Estimates, from a fitted model

Columns: ML-estimated high-frequency dielectric constant; ML-estimated energy of formation [eV/atom]
Ba₂O₂₂Sc₁₂Zn₂: 4.07, -3.62
Br₃Rh (C2/m, No. 12): 6.0, -0.59
Pt₀.₆₄Cd₀.₃₆O₂ (P4₂/nmc, No. 137): 6.8, -0.73
FeKMo2O8: 3.72, -1.98
In₀.₀₇B₀.₉₃N: 3.91, -1.15
Cmcm NiAs2S5: 8.6, -0.25
Li₃O₇PRhY: 3.50, -2.55
Hf3P2O11: 3.39, -3.39